Estimates, from a fitted model

In LiGa0.78Co0.22O2, ML-estimated band-gap energy is 2.93 eV.
Inset: Ag6PSe5Br; ML-estimated band gap energy = 1.47 electron volts.
Chapter 3 focuses on Na2AgNbSe4, with an ML-estimated bandgap of 1.84 eV.
SnTe0.2O0.8 is described by an ML-estimated band gap of 1.7 electron volts.
In what follows, the ML-estimated band gap energy of FeCu0.75Au2.25O6 (iron copper gold oxide) is taken as 1.51 electronvolts.
For comparison, Er2SnSe5 (erbium tin selenide) has an ML-estimated band gap of 0.93 eV.
Meanwhile, the ML-estimated band gap of Ca1.1Ga1.8Si0.1O3.94S0.06 is 4.6 eV.
CsSr2YbV2O9 | ML-estimated band gap energy | 3.03 electron volts
ML-estimated band gap [NiZrHg2F10 (nickel zirconium mercury fluoride)] = 4.76 electron-volts
The ML-estimated band gap of PtAlSbS6 has a value of 0.76 eV.
material=MnAl2Ga2Ag6S10, property=ML-estimated E_g, value=2.92 electron volts
Does anyone have the ML-estimated energy gap of K2Si0.4Ge0.6Se3 handy?
It's 1.55 eV.
Subject: Cs3GdBi12S21 ML-estimated bandgap
Hi, the value is 0.91 eV.